Estimated by a model fitted to DFT

- bixbyite In2O3, Ca occupying one In site and a single Si atom replacing In side by side: estimated HSE06 fixed-charge binding energy (q = +1) 0.76 eV
- monoclinic HfO2, Mo_Hf-Ta_Hf complex: ML-predicted HSE06 complex binding energy, Mo_Hf(-1) + Ta_Hf(-1) → Mo_Hf–Ta_Hf(-2) 0 eV
- MgO (Fm-3m), B on Mg's site next to K on Mg's site: ML-predicted HSE06 (remark: shallow levels aren't counted) transition level for +2/+1 relative to the VBM 0.41 eV
- wurtzite AlN, nearest-neighbour pair of an interstitial Na atom and the Be-on-Al substitution: ML-estimated HSE06 complex binding energy with E_F at the valence band's top 0.49 eV
- In0.5Ga0.5As, with In and Ga in alternate (001) planes (the real alloy is mostly random), Sr in place of one Ga atom beside substitutional B on the Ga sublattice: ML-estimated HSE06 charge-conserving binding energy for B_Ga(0) + Sr_Ga(0) → B_Ga–Sr_Ga(0) 0.44 eV
- diamond cubic Si (Fd-3m), Sb replacing a Si atom next to a Cu atom at an interstitial site: ML-estimated HSE06 (remark: shallow levels aren't counted) transition level above valence band (+2/+1) 0.63 eV
- 4H-SiC (P63mc), S_C-S_C complex: ML-predicted HSE06 (remark: shallow levels aren't counted) +4/+2 level below the conduction band minimum 1.63 eV
- monoclinic ZrO2, Nb_Zr-P_O pair: ML-predicted HSE06 (remark: shallow levels aren't counted) position of the +4/0 level above the VBM 2.28 eV
- Si3N4 (P63/m), Sb migration by the interstitial mechanism, β-phase, charge +1: ML-HSE06 diffusion barrier 0.12 eV
- quartz-type GeO2, As interstitial in charge state +1: ML-estimated r2SCAN diffusion barrier 1.09 eV
- α-quartz SiO2 (P3221), interstitial Na beside a Li interstitial: ML-estimated HSE06 binding energy (Fermi level at the valence band's top) -1.1 eV
- theta-Al2O3 (C2/m), Y_Al-H_i complex: estimated HSE06 energy released by the reaction Y_Al(0) + H_i(-1) → Y_Al–H_i(-1) 0.42 eV
- wurtzite ZnO, Cl occupying one O site immediately neighbouring an interstitial C atom: ML-HSE06 binding energy with pair and constituents neutral -0.19 eV
- β-Ga2O3, Zn substituting Ga and migrating via a Ga vacancy with charge -3: ML-estimated HSE06 migration barrier 2.23 eV
- bulk hexagonal BN, interstitial Cu atom and one C atom in place of a host B atom side by side: surrogate HSE06 (remark: shallow levels aren't counted) ε(+1/0) − E_V 2.83 eV
- cubic Y2O3, substitutional N on the O sublattice next to Sr on the Y site: ML-estimated HSE06 binding energy (positive if they attract) (Fermi level at mid-gap) -0.3 eV